{"compound": "non-crystalline GeSe (atomic ratio Ge:Se = 11:89)", "method": "an ML model of a learned potential", "ρ [g/cm³]": 4.01}
{"compound": "Ag3 Al1 Ba2 Sn4", "space_group": "P-3m1, No. 164", "method": "ML-r²SCAN", "modulus of rigidity (G) [GPa]": 21.6}